# A fitted model's guesses for possibly hypothetical materials (not first-principles results)

[ML-DFT (r2SCAN)] fcc platinum, dilute Cr solute: heat of solution from its element = -1.54 eV